Properties predicted by machine learning for possibly hypothetical materials (not calculations):

Calculations on tetragonal silver titanium telluride (Ag$_4$TiTe$_5$) [I4, No. 79] with ML-HSE06 hybrid DFT yield a predicted bandgap energy of 0.00 eV.
Calculations on orthorhombic Ru<sub>2</sub>NdCS [No. 63] with ML-HSE06 hybrid DFT (remark: 4f levels left out) yield a predicted bandgap energy of 0.00 eV.
Calculations on monoclinic Ba$_2$Sc$_2$(Al$_2$O$_5$)(AlO$_3$)$_2$ [P2$_1$/c, No. 14] with ML-HSE06 hybrid DFT yield a predicted bandgap energy of 5.97 eV.
Calculations on AgCd2F5 [P3m1] with ML-HSE06 hybrid DFT yield a predicted bandgap energy of 2.44 eV.
With ML-HSE06 hybrid DFT, we obtain for orthorhombic SiSnTe$_3$ [Pbam, No. 55] a predicted bandgap energy of 0.85 eV.
With ML-HSE06 hybrid DFT, we obtain for NiMn(SeO4)2 [P-3m1] a predicted bandgap energy of 4.22 eV.
With ML-HSE06 hybrid DFT, we obtain for monoclinic Sc$_4$SbAsS$_{10}$ [P2$_1$/c, No. 14] a predicted bandgap energy of 1.82 eV.
With ML-HSE06 hybrid DFT, we obtain for monoclinic Sr$_2$Ru$_2$Ge$_2$C [C2/m, No. 12] a predicted bandgap energy of 0.00 eV.
Calculations on trigonal FrGa(CrO$_4$)$_2$ [P$\bar{3}$, No. 147] with ML-HSE06 hybrid DFT yield a predicted bandgap energy of 3.93 eV.
Calculations on tetragonal strontium disulfide (SrS$_2$) [I4/mcm, No. 140] with ML-DD-r2SCANH with spin-orbit coupling yield a predicted bandgap energy of 2.91 eV.
Calculations on Li2SnTe2 [Cmc21] with ML-HSE06 hybrid DFT yield a predicted bandgap energy of 1.51 eV.
With ML-HSE06 hybrid DFT, we obtain for monoclinic Y$_4$SbPSe$_2$ [P2/m, No. 10] a predicted bandgap energy of 0.00 eV.
With ML-HSE06 hybrid DFT, we obtain for RbLiTiO3 [I41/acd] a predicted bandgap energy of 5.24 eV.
With ML-HSE06 hybrid DFT, we obtain for triclinic Zn[B(OH)$_4$]$_2$ [P$\bar{1}$, No. 2] a predicted bandgap energy of 6.77 eV.
With ML-HSE06 hybrid DFT, we obtain for trigonal Lu$_3$MgAs$_3$Te [P$\bar{3}$m1, No. 164] a predicted bandgap energy of 0.17 eV.
With ML-HSE06 hybrid DFT, we obtain for monoclinic Li$_2$CdSiTe$_2$S$_2$ [Pc, No. 7] a predicted bandgap energy of 2.82 eV.
With ML-HSE06 hybrid DFT, we obtain for orthorhombic magnesium cobalt oxide (MgCo$_5$O$_6$) [Pmn2$_1$, No. 31] a predicted bandgap energy of 2.98 eV.
Calculations on tetragonal Na$_4$Sr$_4$ZrTiO$_{10}$ [P4, No. 75] with ML-G0W0 with spin-orbit coupling yield a predicted bandgap energy of 5.78 eV.
With ML-HSE06 hybrid DFT, we obtain for tetragonal Lu$_2$IBr$_5$ [P4$_3$22, No. 95] a predicted bandgap energy of 4.63 eV.
Calculations on BiV(PO4)2 [P21/m] with ML-HSE06 hybrid DFT yield a predicted bandgap energy of 3.20 eV.
With ML-HSE06 hybrid DFT, we obtain for monoclinic KNaZnP$_2$O$_7$ [P2$_1$/c, No. 14] a predicted bandgap energy of 6.33 eV.
Calculations on trigonal Ge$_3$WN$_6$ [P3m1, No. 156] with ML-HSE06 hybrid DFT yield a predicted bandgap energy of 2.02 eV.
Calculations on tetragonal copper indium oxide (CuIn$_2$O$_4$) [I$\bar{4}$, No. 82] with ML-HSE06 hybrid DFT yield a predicted bandgap energy of 2.41 eV.
Calculations on orthorhombic lanthanum scandium niobium nitride (LaSc$_3$Nb$_4$N$_8$) [Pnma, No. 62] with ML-HSE06 hybrid DFT yield a predicted bandgap energy of 0.04 eV.
With ML-HSE06 hybrid DFT, we obtain for hexagonal hafnium trichloride (HfCl$_3$) [P6$_3$/mcm, No. 193] a predicted bandgap energy of 0.43 eV.
Calculations on monoclinic Sr$_3$InBi$_8$Pb$_6$Au$_2$ [P2$_1$/m, No. 11] with ML-HSE06 hybrid DFT yield a predicted bandgap energy of 0.00 eV.
Calculations on rhombohedral BaGe(TeO$_4$)$_2$ [R$\bar{3}$m, No. 166] with ML-HSE06 hybrid DFT yield a predicted bandgap energy of 3.22 eV.
Calculations on tetragonal strontium gallium tantalum nitride (Sr$_2$GaTaN$_4$) [I$\bar{4}$, No. 82] with ML-HSE06 hybrid DFT yield a predicted bandgap energy of 3.77 eV.
Calculations on tetragonal strontium metaborate (SrB$_2$O$_4$) [I$\bar{4}$2d, No. 122] with ML-DD-r2SCANH yield a predicted bandgap energy of 9.64 eV.
Calculations on rhombohedral NaCd$_2$Bi$_3$Sb$_2$Pb$_3$O$_{18}$ [R$\bar{3}$c, No. 167] with ML-HSE06 hybrid DFT yield a predicted bandgap energy of 2.28 eV.
With ML-HSE06 hybrid DFT, we obtain for tetragonal InGe$_2$NbO$_8$ [I$\bar{4}$m2, No. 119] a predicted bandgap energy of 4.67 eV.
With ML-HSE06 hybrid DFT, we obtain for Zn2Sc3SbS8 [R-3m] a predicted bandgap energy of 1.15 eV.